Predictions of a model fitted to DFT for real and hypothetical materials (not calculations):

We ran ML-r2SCAN on LaPdRhGa2 [I-4m2] and found that its shear modulus is 37.7 GPa.
When Mg2ZrGeSb4(131) [Amm2] is calculated with ML-RPBE, the CO adsorption energy (RPBE) is -0.72 eV.
We ran ML-r²SCAN+rVV10 on LiZnAlS3 [Cc] and found that its lattice contribution to the thermal conductivity at 300 K (directional average, single isotope per element, r2SCAN + BTE) is 11.6 W/(m·K).
We ran ML-HSE06 on an O-site vacancy (VO) in La2ZnSiO6 [P1] (remark: further charges may be stable) and found that its acceptor ionization energy (−1/0) is 4.98 eV.
We ran ML-r2SCAN on a-Mo–Co–La–Ni (42 at.% Mo, 30 at.% Co, 15 at.% La and 13 at.% Ni) (remark: a learned potential made the glass; the modulus is about 15% above a fully relaxed glass's) and found that its Young's modulus is 90 GPa.
When Na5Mn2GaF12 [P-1] is calculated with ML-r²SCAN+U and HSE06, the clamped-ion dielectric permittivity ε(∞) is 2.00.
When SrAgBiS3(010) [P21/m] (from the bulk band edges) is calculated with ML-HSE06, the E_vac − E_VBM is 5.05 eV.
When nickel monoaluminide (110) on bismuth oxychloride (001) (matlockite type) is calculated with ML-r²SCAN+rVV10 with HSE06 band edges, the n-type Schottky barrier height is 0.31 eV.
When CsRhGa5 [P4/mmm] is calculated with ML-r2SCAN, the Drude plasma frequency calculated with r2SCAN is 4.46 eV.
When Ru alloyed with Hg (T = 500 K) is calculated with ML-r2SCAN, the segregation free energy at grain boundaries (ΔF_seg) is -0.91 eV.
When the (100) surface of C7H5Br2NO [P212121] is calculated with ML-r2SCAN, the surface formation energy is 0.08 J/m².
When Hf6ZnBi2 [P-62m] is calculated with ML-r2SCAN, the shear modulus is 63 GPa.
When Rb2NbV4CuF16 [P4/mmm] is calculated with ML-HSE06, the estimated VBM–CBM gap is 1.19 eV.
We ran ML-HSE06 on Sr2CuGe2O7(111) [P-421m] (from the bulk band edges) and found that its E_vac − E_VBM is 7.03 eV.
When non-crystalline tantalum phosphorus lanthanum oxide (P/(Ta+P+La) = 0.06, La/(Ta+P+La) = 0.04) is calculated with ML-r2SCAN (remark: a learned potential made the glass), the ε_s is 17.9.
When a NiZr/a-HfO2 gate stack is calculated with ML-r2SCAN (remark: a learned potential made the glass), the ideal work of separation with unrelaxed surfaces is 3.29 J/m².
When non-crystalline aluminum phosphorus germanium oxide (P/(Al+P+Ge) = 0.16, Ge/(Al+P+Ge) = 0.07) is calculated with ML-r²SCAN+rVV10 (remark: a learned potential made the glass), the density ρ is 3.15 g/cc.
We ran ML-r2SCAN on Si2Te3 [R-3m] and found that its estimated VBM–CBM gap is 0.00 eV.
We ran ML-r2SCAN on Cs4SnBi2(010) [Pbca] and found that its surface formation energy is 0.19 J/m².
We ran ML-r2SCAN on Y21Ni3Sn8 [Pm-3m] and found that its ΔE_f is -0.61 eV/atom.
We ran ML-r²SCAN+rVV10 with HSE06 band edges on calcium hexafluoroplatinate (01-12) [R-3]/digallium pentatelluride (101) [I4/m] and found that its valence band step from Ga2Te5 to CaPtF6 is -3.63 eV.
We ran ML-r²SCAN+rVV10 on YMg2Bi2 [P-3m1] and found that its ħω_p is 3.69 eV.
We ran ML-r2SCAN on SnAsP4Pd14 [I4/mmm] and found that its estimated VBM–CBM gap is 0.00 eV.
When the germanium–Zn0.8125Mg0.1875S0.1875Se0.8125 heterointerface grown on Al0.875Ga0.125P0.6875Sb0.3125(110) is calculated with ML-HSE06 with spin–orbit coupling (remark: this method failed a lab check), the valence band step from Zn0.8125Mg0.1875S0.1875Se0.8125 to Ge is 1.81 eV.